Estimates, from a fitted model

Columns: ML-estimated forbidden gap [eV]; ML-estimated Debye θ [K]
Na₂Cd(SeO₃)₂: 4.70, 316
InSbSn2Se5: 0.89, 176
CuBr6N2Cl2: 1.99, 122
Fe₃Sn₄ClN₈: 1.19, 407
Rb₂Mn₃(Ga₄O₇)₄: 3.70, 454
Na2In2GeO6: 3.69, 371
PrP₀.₉₈Ge₀.₀₂S₄: 3.06, 268
Mg₇Si₄H₂S₁₆: 4.09, 385